Estimated by a model fitted to DFT

Q: What does surrogate r²SCAN+rVV10 give for P-6m2 InSe (0001) with a Pm-3m TiIr3 (111) overlayer (remark: this method failed a lab check: work of separation)?
A: The interface separation energy is 1.24 J/m^2.